Values estimated by a neural network for possibly hypothetical materials

Task: estimate the ML-r2SCAN+rVV10 result for Ga2Ge4O11 in P1.
Answer: cohesion energy 5.0 eV/atom